Every entry in this file is a machine-learned estimate of what the listed functional would return, not a calculated or measured result. Some random noise has been added.

System: the (Ag_Ti + F_i) complex in rutile titanium(IV) oxide; functional: surrogate HSE; E_bind (positive if bound) for neutral defects: 0.8 eV.
The value we adopt for the surrogate HSE binding energy (> 0 is attractive) for neutral defects of As on Sb's site next to interstitial N in zinc-blende GaSb (F-43m) is about 0.6 eV.
Q: What is the surrogate HSE binding energy (neutral defects, positive means attraction) for the nickel–manganese complex (Ni$_{\mathrm{i}}$–Mn$_{\mathrm{Hf}}$) in HfO$_{2}$ (hafnium oxide) (Pca2$_{1}$)? A: 5.7 eV.
The surrogate HSE number for the binding energy for neutral defects (energy cost of separating the pair) of Cu on Ca's site next to interstitial Li in CaF2 (Fm-3m) is 7.2 eV.
If surrogate HSE is used for a strontium–nickel defect pair (Sr_Zn–Niᵢ) in zinc selenide (ZnSe), the resulting binding energy (positive if they attract) (between neutral defects) is about 0.8 eV.
